Within ML-HSE06 + SOC, Al₀.₁₈₇₅Ga₀.₈₁₂₅As₀.₃₇₅Sb₀.₆₂₅/Al₀.₁₂₅In₀.₈₇₅As grown on InP(001) (remark: this method failed a lab check) is found to have a hole barrier from the first layer into the second of 0.40 eV.
CdS/In₀.₁₈₇₅Ga₀.₈₁₂₅As₀.₆₈₇₅P₀.₃₁₂₅ grown on InP(110) was studied in ML-HSE06 + SOC (remark: this method failed a lab check), where its hole barrier from the first layer into the second equals -1.41 eV.
CdS₀.₄₃₇₅Se₀.₄₃₇₅Te₀.₁₂₅/Ga₀.₅₆₂₅In₀.₄₃₇₅Sb grown on ZnSe₀.₃₇₅Te₀.₆₂₅(001) was studied in ML-HSE06 + SOC (remark: this method failed a lab check), where its hole barrier from the first layer into the second equals -1.64 eV.
AlN/GaAs grown on GaAs(110) was studied in ML-HSE06 + SOC (remark: this method failed a lab check), where its hole barrier from the first layer into the second equals -1.62 eV.